About these data: all values are estimated by a machine-learned model of the named method and are neither calculated nor measured. Some random noise has been added.

For the YGa₂ (relaxed from COD 1523117)/Si(001) heterointerface hosting interstitial Li (remark: an idealized interface), ML-r²SCAN gives the interfacial segregation energy (energy at the preferred interface site, taking the semiconductor interior as zero) as -0.49 eV.
The value we adopt for the ML-r²SCAN interfacial segregation energy of interstitial H at the junction of ZrSi (FeB type) and Ge(110) (remark: an idealized interface) is about -1.3 eV.
Here the solute segregation energy (energy with the dopant at its preferred interface site less that with it in the semiconductor) for substitutional C at the interface that SiGe(110) forms with Pt₃Si (remark: an idealized interface) is given by ML-r²SCAN as -0.5 eV.
Entry for substitutional S placed at the HfRh-on-Si(111) interface (remark: an idealized interface): ML-r²SCAN segregation energy (best interface site versus semiconductor bulk, negative values favour pile-up) = -2.1 eV.
With ML-r²SCAN, the segregation energy (dopant energy at the best interface site minus that inside the semiconductor) for the S_Ge substitutional defect at the buried interface of GdSi-covered Ge(110) (remark: an idealized interface) is -5.56 eV.
